According to ML-r2SCAN, Si8Sn4H6N12O3 in Cmc21 (at 300 K) has a lattice contribution to thermal conductivity in the isotopically pure limit of 7.1 W/mK.
At the ML-r2SCAN level, the (01-15) K4ZnAs2 surface in R-3m shows a valence band maximum below the vacuum level of 2.58 eV.
According to ML-r2SCAN, LaTeI in Pmmn has a bulk elastic modulus of 11.7 GPa.
According to ML-r2SCAN, SrPrScZrO6 in Cm has an ε_inf of 4.40.